Estimated by a model fitted to DFT

Calculations on a defect pair of Ca replacing Hf and Y replacing Hf in HfO2 in Pca21 with estimated HSE06 yield a binding energy (positive if they attract) (Ca_Hf(0) + Y_Hf(+1) → Ca_Hf–Y_Hf(+1)) of 0.76 eV.
With ML-HSE06, we obtain for Ba on Si's site next to interstitial O in α-quartz SiO2 in P3221 a binding energy (positive if they attract) (Ba_Si(0) + O_i(0) → Ba_Si–O_i(0)) of 2.65 eV.
With estimated HSE06, we obtain for Hf on Al's site next to interstitial C in α-Al2O3 in R-3c a binding energy (positive if they attract) (Hf_Al(+1) + C_i(+4) → Hf_Al–C_i(+5)) of -1.67 eV.
With ML-estimated HSE06, we obtain for a defect pair of B replacing Ga and a Ga-site vacancy in monoclinic Ga2O3 a binding energy (positive if they attract) (between neutral defects) of 0.42 eV.